Estimated by a model fitted to DFT

Calculations on rhombohedral nickel(II) sulfide (11-20) on a cubic LuPd(100) substrate with ML-r²SCAN+rVV10 yield a work of separation of 3.84 J m⁻². With ML-r²SCAN+rVV10, we obtain for P4/mcc NbTe4(100) on Pn-3m Ag2O(110) (remark: this method failed a lab check: work of separation) a work of separation of 1.04 J m⁻². With ML-r²SCAN+rVV10, we obtain for Fddd TiGe2(111) on P63/mmc C(0001) a work of separation of 0.42 J m⁻². Calculations on hexagonal vanadium diboride (10-12) on a cubic indium arsenide (100) substrate with ML-r²SCAN+rVV10 (remark: this method failed a lab check: work of separation) yield a work of separation of 2.63 J m⁻². With ML-r²SCAN+rVV10, we obtain for Fm-3m Au(110) on I4/mcm CuAl2(110) a work of separation of 2.89 J m⁻². Calculations on Fm-3m Co2MnSn(110) on I4/mmm NbGa3(101) with ML-r²SCAN+rVV10 yield a work of separation of 3.1 J m⁻². With ML-r²SCAN+rVV10, we obtain for hexagonal tungsten carbide (11-20) on a tetragonal Hf3Ge2(110) substrate a work of separation of 4.82 J m⁻². Calculations on tetragonal Th2N2Te(101) on an orthorhombic Na2PtO2(011) substrate with ML-r²SCAN+rVV10 yield a work of separation of 0.98 J m⁻².